* B2CaO6Si (R-3): ML-HSE06 estimated fundamental gap including spin–orbit effects 7.85 eV
* I6Rb2Se (Fm-3m): ML-r²SCAN+rVV10 estimated fundamental gap including spin–orbit effects 0.83 eV
* B2S4Sr (Cc): ML-HSE06 estimated fundamental gap including spin–orbit effects 3.82 eV
* La4SnSbSe2 (P2/m): ML-r²SCAN+rVV10 estimated fundamental gap including spin–orbit effects 0.00 eV
* B2H13Pd2C5N (P-1): ML-HSE06 estimated fundamental gap including spin–orbit effects 3.39 eV
* HfHg2O3 (P21/m): ML-r²SCAN+rVV10 estimated fundamental gap including spin–orbit effects 1.48 eV
* As4Ba2FrK3Li4Ni2S4 (Pmmn): ML-r²SCANh estimated fundamental gap including spin–orbit effects 1.17 eV
* CoLiO6Sr4 (Cmcm): ML-r2SCAN estimated fundamental gap including spin–orbit effects 1.35 eV
* AuLa2Ni3 (P-3): ML-r2SCAN estimated fundamental gap including spin–orbit effects 0.00 eV
* CuGeS4Sc (Imma): ML-HSE06 estimated fundamental gap including spin–orbit effects 0.47 eV
* Ba3Cl5MgN (Cmce): ML-HSE06 estimated fundamental gap including spin–orbit effects 3.66 eV
* Br4CdK2 (P21/c): ML-HSE06 estimated fundamental gap including spin–orbit effects 4.36 eV